Within ML-DD-RSH-CAM, KVSn3I6Br6 (C2/c, monoclinic) is found to have an estimated energy band gap of 1.7 eV.

A (001)-oriented surface of Co2MnSn (Cmcm, orthorhombic) was studied in ML-RPBE, where its E_ads(N) from RPBE equals -0.7 eV.

a film of hexagonal LaCu2(10-11) on orthorhombic LaAsTe(001) was studied in ML-r2SCAN+rVV10 with HSE06 band edges (remark: this method failed a lab check), where its electron Schottky barrier equals -0.1 eV.

Ac3La2IrC5 (Pm) was studied in ML-r2SCAN+rVV10, where its formation energy per atom equals -0.3 eV per atom.